Surrogate-model predictions

With ML-estimated HSE06 hybrid DFT, we obtain for Si on Hf's site next to interstitial Cr in HfO2 (space group Pca21) (remark: shallow levels aren't counted) an E_CBM - E(+4/+3) of 4.5 eV.
With ML-predicted HSE06 hybrid DFT, we obtain for Fe on Zr's site next to S on O's site in HfZrO4 (space group Pc) (an ordered alloy) (remark: shallow levels aren't counted) an E_CBM - E(+4/+3) of 4.33 eV.
With estimated HSE06 hybrid DFT, we obtain for Mn_i-Cl_O in monoclinic Ga2O3 (remark: shallow levels aren't counted) an E_CBM - E(+4/+3) of 3.11 eV.
With ML-estimated HSE06 hybrid DFT, we obtain for Zr_La-Nb_Al in rhombohedral LaAlO3 (remark: shallow levels aren't counted) an E_CBM - E(+3/+2) of 1.66 eV.